Estimated by a model fitted to DFT

Task: estimate the ML-estimated r2SCAN result for diffusing As interstitials carrying total charge +2 in GaP (zinc-blende).
Answer: migration energy 0.88 eV

Task: estimate the ML-predicted r2SCAN result for the Cr interstitial [0] in GeO2 (P3121) (α-quartz).
Answer: migration energy 0.82 eV

Q: What does ML-estimated r2SCAN give for Se(O) diffusing via V(O) [0] in HfO2 (Pca21) (polar orthorhombic)?
A: The activation energy for migration is 2.93 eV.

Q: What does ML-predicted r2SCAN give for the +1 state of the interstitial Ga atom in ZnTe (F-43m) (zinc-blende)?
A: The rate-limiting migration barrier is 0.97 eV.

Q: What does estimated r2SCAN give for diffusing Cu interstitials with charge +2 in C (Fd-3m) (diamond-cubic)?
A: The migration barrier is 0.71 eV.

Task: estimate the ML-estimated HSE06 result for I_int, q = +1 in β-Si3N4.
Answer: hopping barrier for long-range diffusion 0.28 eV

Q: What does surrogate HSE06 give for the +3 state of Fe interstitial in TiO2 (P42/mnm) (rutile)?
A: The long-range migration barrier is 1.36 eV.

Task: estimate the surrogate HSE06 result for interstitial Cd diffusion in WSe2 (P63/mmc) (bulk 2H, charge +2).
Answer: migration enthalpy 0.87 eV

Q: What does estimated HSE06 give for N(i), q = +1 in garnet Y3Al5O12?
A: The long-range migration barrier is 1.34 eV.

Q: What does estimated r2SCAN give for Si(As) diffusing via V(As) [0] in zinc-blende AlAs?
A: The migration barrier is 2.54 eV.

Task: estimate the ML-estimated r2SCAN result for iron migration by the interstitial mechanism in ZrO2 (P42/nmc) (tetragonal, charge +4).
Answer: migration barrier 2.26 eV

Q: What does estimated r2SCAN give for mobile interstitial N carrying total charge +1 in HfSiO4 (zircon-type)?
A: The rate-limiting migration barrier is 1.8 eV.

Q: What does estimated HSE06 give for mobile interstitial Pd [+1] in Al2O3 (θ-phase)?
A: The hopping barrier for long-range diffusion is 0.37 eV.

Q: What does ML-estimated r2SCAN give for the Cd interstitial in the 0 charge state in Si (Fd-3m) (diamond-cubic)?
A: The long-range migration barrier is 0.85 eV.

Task: estimate the estimated r2SCAN result for mobile interstitial Au carrying total charge +1 in rhombohedral YOF.
Answer: migration barrier 1.31 eV

Task: estimate the surrogate r2SCAN result for As migration by the vacancy mechanism in SiC (P63mc) (4H, on Si's site, paired with a vacancy of Si, charge +2).
Answer: migration barrier 5.77 eV